Estimates, from a fitted model

# ML-estimated characteristic Debye temperature [kelvin]; ML-estimated formation enthalpy [eV/at.]
NbSiFe2 513, -0.41
Ta0.88Mn2.12 372, -0.15
Se0.98Te0.02O3 237, -0.56
CePdGe3 255, -0.70
Ba3SrRhO6 306, -2.5
LaCoSn 247, -0.55
InSi7Al2 431, 0.01
Nd4CoS7 288, -2.0
Ru0.89Os0.08Ir0.0075Ni0.0225As2 441, -0.37
Zr0.94Hf0.06NbP 436, -1.2
LaGe0.88P1.12Ni2 378, -0.9
Nb0.85Co0.2Pd0.8Sb 243, -0.43
Au2Lu 219, -0.8
PrNbAu 181, -0.40
BaCuGe3 305, -0.42
In0.23Sn0.77Te 184, -0.31